Machine-learning estimates, not calculations

crystal; space group; system; functional; result
InGaZnO4; P2/m; B on In's site next to Hf on Ga's site, an ordered alloy; ML-predicted HSE06; E_b (> 0 is attractive) for B_In⁰ + Hf_Ga⁺ ⇌ (B_In–Hf_Ga)⁺ 0.32 eV
HfZrO₄; Pc, monoclinic; Zn_Zr–Si_Hf, atomically ordered alloy; ML-estimated HSE06; E_b (> 0 is attractive) for n-type limit, E_F = E_c -0.24 eV
Si; Fd-3m; Sn migration by the vacancy mechanism, diamond-cubic, on Si's site, paired with a vacancy of Si, charge -2; ML-r2SCAN; migration barrier 1.78 eV
GaN; -; interstitial Au diffusion, q=-1; ML-predicted r2SCAN; migration barrier 0.92 eV